Estimated by a model fitted to DFT

{"compound": "I-42d SiO2(001) on R-3m Ge4As2Te7(0001)", "method": "estimated r2SCAN+rVV10", "work of separation [J/m²]": 0.6}
{"compound": "orthorhombic Ru₄Si₃(001)/tetragonal MnPd(110) interface", "method": "estimated r2SCAN+rVV10", "work of separation [J/m²]": 3.4}
{"compound": "α-Pt₂Si(100)/cubic SrZrO₃(100) interface", "method": "estimated r2SCAN+rVV10", "remark": "this method failed a lab check: work of separation", "work of separation [J/m²]": 1.2}
{"compound": "1T'-MoTe₂(001)/tetragonal PbTiO₃(100) interface", "method": "estimated r2SCAN+rVV10", "remark": "this method failed a lab check: work of separation", "work of separation [J/m²]": 0.4}
{"compound": "cubic Ti₂C(111)/hexagonal Ti₂GaC(0001) interface", "method": "estimated r2SCAN+rVV10", "work of separation [J/m²]": 5.3}
{"compound": "tetragonal FePt(001)/hexagonal Ti(101̄0) interface", "method": "estimated r2SCAN+rVV10", "work of separation [J/m²]": 5.8}
{"compound": "cubic YSb(100)/hexagonal NbAu₂(112̄0) interface", "method": "estimated r2SCAN+rVV10", "work of separation [J/m²]": 2.1}
{"compound": "Pm-3m YMg(110) on F-43m GaP(100)", "method": "estimated r2SCAN+rVV10", "remark": "this method failed a lab check: work of separation", "work of separation [J/m²]": 2.7}